# Machine-learning estimates for known or invented materials (not first-principles results)

We ran ML-DFT-r2SCAN on CrPd intermetallic (P4/mmm, No. 123) and found that its cohesive energy with spin-orbit coupling is 3.99 eV/atom. When the manganese tantalum selenide MnTa₂Se₆ (C2/m, No. 12) is calculated with ML-r2SCAN+rVV10, the cohesive energy with spin-orbit coupling is 4.73 eV/atom. We ran ML-DFT-r2SCAN on EuO₆Ra₂Sb (Fm3̄m, No. 225) and found that its cohesive energy with spin-orbit coupling is 5.14 eV/atom. We ran ML-DFT-r2SCAN on BaIr₃Sn₂ intermetallic (C2/m, No. 12) and found that its cohesive energy with spin-orbit coupling is 4.88 eV/atom. We ran ML-DFT-r2SCAN on the strontium iridium carbide SrIr₁₂C₆ (R3̄m, No. 166) and found that its cohesive energy with spin-orbit coupling is 6.46 eV/atom. We ran ML-DFT-r2SCAN on TaAu₄Zn₅ intermetallic (P4/mmm, No. 123) and found that its cohesive energy with spin-orbit coupling is 3.08 eV/atom. When Co₄Pt₅ intermetallic (I4/mmm, No. 139) is calculated with ML-DFT-r2SCAN, the cohesive energy with spin-orbit coupling is 5.00 eV/atom. We ran ML-DFT-r2SCAN on CCaPd₂Pt₂ (P3̄m1, No. 164) and found that its cohesive energy with spin-orbit coupling is 5.06 eV/atom. We ran ML-r2SCAN+rVV10 on the yttrium scandium antimonide YScSb₂ (Pmmn, No. 59) and found that its cohesive energy with spin-orbit coupling is 4.74 eV/atom. We ran ML-DFT-r2SCAN on MgHfLa₄ intermetallic (F4̄3m, No. 216) and found that its cohesive energy with spin-orbit coupling is 3.81 eV/atom. We ran ML-r2SCAN+rVV10 on the yttrium zirconium telluride Y₃ZrTe₅ (P6₃/mcm, No. 193) and found that its cohesive energy with spin-orbit coupling is 4.82 eV/atom. We ran ML-DFT-r2SCAN on Ta₅PtPb₃ intermetallic (P6̄2m, No. 189) and found that its cohesive energy with spin-orbit coupling is 5.35 eV/atom.